{"compound": "P-3m1 La2O3 (0001) on F-43m GaN (110)", "method": "ML-r²SCAN+rVV10 with HSE06 band edges", "valence-band edge of La2O3 above that of GaN [eV]": -1.1}